Approximate values from a learned model for known or invented materials

ML-r²SCAN run on barium orthotitanate (Ba₂TiO₄) in I4/mmm, Ba_Ti + Ti_Ba antisite pair, charge: 0 finished: energy to exchange two nearby atoms = 6.57 eV
ML-r²SCAN run on CeNiIn in P-62m, Ce_Ni + Ni_Ce antisite pair, charge: 0 finished: energy to exchange two nearby atoms = 2.60 eV